Surrogate-model predictions

ML-estimated r²SCAN+rVV10 gives Pm-3m MgAg(100) on P6/mmm CoSn(10-10) an ideal work of separation of 2.08 J/m^2.